# ML estimates for materials that may not exist (not first-principles results)

Within ML-r2SCAN, tetragonal Pd$_{2}$CaGe$_{2}$ in I4/mmm is found to have an unscreened Drude plasma frequency ħω_p of 5.47 eV.
monoclinic Mo$_{2}$NbV$_{2}$ in C2/m was studied in ML-r2SCAN, where its unscreened Drude plasma frequency ħω_p equals 6.13 eV.
Within ML-r2SCAN, tetragonal Sn$_{2}$TmNiLa in P4/nmm is found to have an unscreened Drude plasma frequency ħω_p of 2.84 eV.
Within ML-r2SCAN, tetragonal BiCu$_{2}$Y$_{5}$ in I4/mcm is found to have an unscreened Drude plasma frequency ħω_p of 2.07 eV.
ZrTa5N4 in C2/m was studied in ML-r2SCAN, where its unscreened Drude plasma frequency ħω_p equals 4.12 eV.
monoclinic Au$_{3}$ZrSc$_{2}$ in P2/m was studied in ML-r2SCAN, where its unscreened Drude plasma frequency ħω_p equals 4.18 eV.
Within ML-r2SCAN, hexagonal Ta$_{3}$SiS$_{6}$ in P6$_{3}$22 is found to have an unscreened Drude plasma frequency ħω_p of 2.29 eV.
Within ML-r2SCAN, Th2Co2Tm2C in C2/m is found to have an unscreened Drude plasma frequency ħω_p of 2.47 eV.